Surrogate-model predictions for real and hypothetical materials

We ran ML-r2SCAN on a-Si₀.₉₅Ca₀.₀₅O₁.₇₅₂N₀.₁₃₂ (remark: a learned potential made the glass) and found that its low-frequency dielectric constant is 4.6.
When a (001)-oriented tetragonal SrCa₆Si₂Pd₆ surface (space group #139) is calculated with ML-r2SCAN, the WF is 2.5 eV.
We ran ML-r2SCAN+rVV10 on a (210)-oriented orthorhombic ordered K₀.₅Na₀.₅C surface (space group #62) and found that its surface energy σ is 0.4 J/m2.
When amorphous Si22Se78 is calculated with ML-r2SCAN+D3 (remark: a learned potential made the glass), the formation energy per atom (ΔE_f) is -0.2 eV/atom.
When a film of Mg(0001) on Sr-terminated SrZrO₃(101) is calculated with ML-r2SCAN+rVV10 (remark: this method failed a lab check), the separation work is 0.8 J/m2.
When amorphous 33.6Al₂O₃·38MgO·12.4La₂O₃·16.1GeO₂ is calculated with an ML model of a learned potential, the density is 3.8 g/cm³.
We ran ML-HSE06 on tetragonal Zn₃BeRbAsP₂ (space group #123) and found that its predicted band gap is 0.9 eV.
We ran ML-HSE06 on NiAs-type nickel polonide and found that its predicted band gap is 0.0 eV.
When the NaSbO₃/LaGa₀.₅Sc₀.₅O₃ heterojunction on Ba₀.₅Pb₀.₅TiO₃(001) is calculated with an ML model of a dielectric-dependent hybrid + SOC (remark: this method failed a lab check), the ΔE_v (NaSbO₃ relative to LaGa₀.₅Sc₀.₅O₃) is -0.7 eV.
We ran an ML model of a learned potential on amorphous Sr43Si33Ni24 oxynitride with 20% N and found that its density is 3.9 g/cm³.
When orthorhombic ZrSc₄P₅ (space group #71) is calculated with ML-r2SCAN, quasi-harmonic to first order, the r²SCAN orientation-averaged coefficient of linear thermal expansion at 300 K is 9 ×10⁻⁶ K⁻¹.
When MgRh2Pt (space group P4/mmm) is calculated with ML-r2SCAN, the shear modulus G is 96 GPa.
We ran an ML model of the study of a defect (r2SCAN, against HSE06's band edges) on interstitial Cu in BiNbO4 (space group P-1) (remark: further charges may be stable) and found that its defect formation enthalpy at mid-gap E_F under the growth conditions most favourable to the defect is 1.2 eV.
When c-BN(110)/rock-salt NdN(100) is calculated with ML-r2SCAN+rVV10 (remark: this method failed a lab check), the ideal work of separation (W_sep) is 0.9 J/m2.
When La4MnOSe6 (space group P63mc) is calculated with ML-r2SCAN and PBEsol+U, the high-frequency relative permittivity is 9.
When C incorporated on the S sublattice (C_{S}) in rhombohedral tungsten disulphide (space group #160) (growth conditions most conducive to defect formation) is calculated with ML-r2SCAN+rVV10 with HSE06 band edges (remark: further charges may be stable), the defect formation energy at mid-gap is 2.2 eV.